# Predictions of a model fitted to DFT for real and hypothetical materials

When the Zn(10-10)/single-layer WSSe (Se side down) junction is calculated with ML-r2SCAN+rVV10 with HSE06 band edges (remark: this method failed a lab check), the electron barrier is 1.03 eV.

When the Ag(100)/single-layer α-In2Se3 (tetrahedral In down) junction is calculated with ML-r2SCAN+rVV10 with HSE06 band edges (remark: this method failed a lab check), the electron barrier is 0.12 eV.

When the VN(100)/single-layer SnO junction is calculated with ML-r2SCAN+rVV10 with HSE06 band edges (remark: this method failed a lab check), the electron barrier is 1.45 eV.

When monolayer WSSe (Se side down) on NiTe2 is calculated with ML-r2SCAN+rVV10 with HSE06 band edges (remark: this method failed a lab check), the electron barrier is 1.25 eV.